compound & symmetry & case & method & result \\
\hline
CuPtNa(013) & Imma & - & ML-RPBE & adsorption energy of atomic oxygen at the GGA-RPBE level 0.48 eV \\
Y12Ge5 & R32 & (10-10) surface & ML-RPBE & adsorption energy of atomic hydrogen at the GGA-RPBE level -1.09 eV \\
InFe$_{7}$O$_{12}$(21$\bar{3}$1) & R$\bar{3}$ & - & an ML model of the study of adsorption in HSE06 (starting from r2SCAN's structures) & ΔE_H* (HSE06) -1.45 eV \\
Mn$_{2}$Sb$_{3}$(32$\bar{5}$4) & R$\bar{3}$c & - & an ML model of the study of adsorption in HSE06+D4 (starting from r2SCAN's structures) & HSE06+D4 adsorption energy of oxygen 0.44 eV \\
Hg$_{4}$Ta$_{13}$Ti$_{3}$(001) & P2$_{1}$/c & - & ML-RPBE & adsorption energy of atomic hydrogen at the GGA-RPBE level 0.21 eV \\
Ni$_{5}$MgAs(112) & P4/mmm & - & an ML model of the study of adsorption in HSE06+D4 (starting from r2SCAN's structures) & HSE06+D4 adsorption energy of chlorine -1.93 eV \\
Ti4Co2Pt3 & C2/m & (20-1) surface & ML-BEEF-vdW, on RPBE's structures & E$_{ads}$ of CO (BEEF-vdW) -1.78 eV \\
AgSb$_{2}$O$_{6}$(001) & C2/m & - & ML-RPBE & RPBE E$_{ad}$(OH) 1.73 eV \\